Estimated by a model fitted to DFT

Task: estimate the ML-estimated r2SCAN+rVV10 result for delafossite PtCoO2(0001) with a cubic V3Si(100) overlayer.
Answer: ideal work of separation 6.64 J/m^2

Task: estimate the ML-estimated r2SCAN+rVV10 result for P4/mmm TaRu(110) on Pm-3m ZrRh3(110).
Answer: ideal work of separation 5.57 J/m^2